Estimates from a network trained on simulations for materials that may not exist (not first-principles results):

Compound & Symmetry & System & Functional & Remark & Result \\
\hline
tetragonal Bi2O2Se(101)/monoclinic SrAl4O7(110) heterojunction & - & - & ML-r²SCAN+rVV10 with HSE06 band edges & - & VBO (Bi2O2Se − SrAl4O7) 1.89 eV \\
LaGaSe2 & P4/mnc, #128 & Br_{Se} & ML-DD-RSH-CAM & further charges may be stable & trap level Et − Ev (1+/0) 0.51 eV \\
La8CoIn2 & C2/m & - & ML-r2SCAN & - & predicted bandgap 0.00 eV \\
Ca2SiGe3(20-21) slab & P6/mmm, #191 & - & ML-r2SCAN & - & electron work function 3.81 eV \\
YRh2 on Si(110), with segregated La & - & - & ML-r²SCAN with HSE06 band edges & this method failed a lab check & n-type barrier height 0.53 eV \\
Zr6CN2(110) slab & P42/mnm, #136 & - & ML-r²SCAN+rVV10 & - & electron work function 3.38 eV \\
CrRh5P & P4/mmm & - & ML-r2SCAN & - & predicted bandgap 0.00 eV \\
Co(0001) coating on Hf-ended HfB2(0001) & - & - & ML-r²SCAN+rVV10 & this method failed a lab check & reversible work per unit area to separate the interface into two free surfaces 5.00 J m⁻² \\
Ti5TaC6 & Fdd2 & - & ML-r2SCAN & - & predicted bandgap 0.00 eV \\
TiGaW2 & Fm-3m, #225 & - & ML-r2SCAN & - & shear modulus G 37.8 GPa \\
Rb2TiMo2TeO12 & C2/m, #12 & - & ML-HSE06 & - & ΔEf -1.99 eV atom⁻¹ \\
Nd2Mo2O7 & I41/a, #88 & - & ML-HSE06 & - & electronic dielectric constant 5.93 \\
Cu3NbTe4(100) slab & P-43m, #215 & - & an ML model of the study of adsorption in HSE06 (starting from r²SCAN+rVV10's structures) & - & sulfur adsorption energy calculated with the HSE06 hybrid functional 0.54 eV \\
monoclinic Ir4Si5(001) on an orthorhombic W2C(101) substrate & - & - & ML-r²SCAN+rVV10 & this method failed a lab check & work per unit area to separate the interface into two free surfaces 4.34 J m⁻² \\
Mn3Al6V2Ga4Mo3 & P1, #1 & - & ML-r2SCAN & - & bulk modulus 126 GPa \\
Hf4ScZn3Si8Rh16 & P-3m1, #164 & - & ML-r2SCAN & - & ωp 3.16 eV \\
amorphous Al62Sc22Cu16 oxide & - & - & ML-r²SCAN+rVV10 & a learned potential made the glass & material density 3.61 g/cm^3 \\
KLiNi3F8 & R3, #146 & - & ML-r²SCAN+U & - & average electron effective mass 15.1 m_0 \\
HScW2O8 & P2/c, #13 & - & ML-r2SCAN & - & electronic dielectric permittivity εel (r2SCAN meta-GGA) 4.37 \\
ZnHf4Te8 & P3m1, #156 & - & ML-r²SCAN+rVV10 & - & predicted bandgap 0.00 eV \\
Rh(111) coating on WSi2(101) & - & - & ML-r²SCAN+rVV10 & this method failed a lab check & reversible work per unit area to separate the interface into two free surfaces 4.77 J m⁻² \\
cubic SnTe(100)/orthorhombic MgTi2O5(001) heterojunction & - & - & ML-r²SCAN+rVV10 with HSE06 band edges & - & VBO (SnTe − MgTi2O5) 3.48 eV \\
melt-quenched amorphous 94.7SiO2–5.3Y2O3 (mol%) & - & - & ML-r²SCAN with HSE06's shift & a learned potential made the glass; this method failed a lab check & predicted Tauc bandgap Eg 6.83 eV \\
CsSrAsO3 & P3 & interstitial S & an ML model of the study of a defect (r²SCAN, against HSE06's band edges) & further charges may be stable & E_form (mid-gap Fermi level, growth conditions favoring the defect) 2.35 eV \\
K2NaCo(CN)6 & P21/c, #14 & - & ML-r2SCAN & - & static εr 4.84 \\
KAgV2Te2O12 & Cm, #8 & - & ML-r²SCAN+U & - & mh 6.9 m_0 \\
melt-quenched amorphous 88.3SiO2–11.7Nb2O5 (mol%) & - & - & ML-r²SCAN+rVV10 & a learned potential made the glass & Young's modulus 60 GPa \\
Ag4Te3 & Pmmn, #59 & - & ML-r2SCAN & - & predicted bandgap 0.00 eV \\
junction between In0.5625Al0.4375As0.4375P0.5625 and In0.5Al0.3125Ga0.1875As0.8125P0.1875, pseudomorphic on GaSb(001) & - & - & ML-HSE06 + SOC & this method failed a lab check & VBO (In0.5625Al0.4375As0.4375P0.5625 − In0.5Al0.3125Ga0.1875As0.8125P0.1875) -0.16 eV \\
SiO2 (silica) & P42/mnm, #136 & F_{O} & ML-r²SCAN with HSE06 band edges & further charges may be stable & trap level Et − Ev (0/1-) 6.67 eV \\
junction between InxGa1−xP (x = 0.9375) and MgS1−xSex (x = 0.125), pseudomorphic on GaAs(001) & - & - & ML-HSE06 + SOC & this method failed a lab check & VBO (In0.9375Ga0.0625P − MgS0.875Se0.125) 1.98 eV \\
largely disordered Lu on amorphous HfO2 with 2 O/nm² between them & - & - & ML-r2SCAN & a learned potential made the glass & unrelaxed work of separation 4.85 J m⁻² \\